Estimates, from a fitted model

Columns: ML-estimated coefficient of thermal expansion [10⁻⁶/K]; ML-estimated Debye temperature [kelvin]
Li0.42Mg0.58 intermetallic, 36, 400
Pt0.6Rh0.4, 9, 330
Hf0.3Ti0.7 intermetallic, 7.4, 300
RbCrTe2 (space group I-42d), 18, 190
In2Si2Te7, 12, 160
ZnAgSb (zinc silver antimonide), 20, 190
Er2FeB2C4, 9, 510
Sb2Cu17 (space group P63/mmc), 18, 300
Ba8ZrSb10Br8O21, 17, 210
As0.99Sb0.01 (space group R-3m), 20, 280
Pb0.4Cd0.6Te (lead cadmium telluride) (space group Fm-3m), 16, 150
Ti15Sc3FeC4Ge12, 10, 500
TiS0.16O1.84, 8, 610
P2S2O9, 21, 380
LaTi6, 9, 310
LuMnO2 (lutetium manganese oxide), 10, 350
K2LiGaF6, 27, 410
SrLiCo0.15Al0.85F6, 16, 420
SrCr2S4 (strontium chromium sulfide), 11, 340
Fe0.03Ti0.97ZrF6.5 (iron titanium zirconium fluoride) (space group Pm-3m), 0.1, 380
Sc1.84Ga0.16O3 (scandium gallium oxide), 9, 670
Nd0.02Yb0.98VO4, 5.2, 420
LaSbO4 (lanthanum orthoantimonate), 8, 380
O4AlN3, 22, 310
Ir0.88Rh0.12 intermetallic, 6.8, 410
Ti3Si0.58Ge0.42C2, 9, 740
AlV0.6P0.4O4, 5.9, 510
AlKSb4 (aluminum potassium antimonide), 20, 190
Zn2Li2TeO6, 15, 470
MgCoGeO4, 9, 600
LiGe1.2C0.8N3, 11, 490
GdTaB2O7, 6.6, 470